Ba2Mg3Ga4Fe3Pd [P4/mmm] by ML-r²SCAN → imaginary dielectric function ε_2 (interband only) at 3 eV 11.6
TmZr5GaPdAu [I4mm] by ML-r²SCAN → imaginary dielectric function ε_2 (interband only) at 3 eV 12.2
hexagonal La₃Ir₂SbSn₃ [#189] by ML-r²SCAN → imaginary dielectric function ε_2 (interband only) at 3 eV 16.4
AlB2-type ScZn₂ by ML-r²SCAN → imaginary dielectric function ε_2 (interband only) at 3 eV 8.6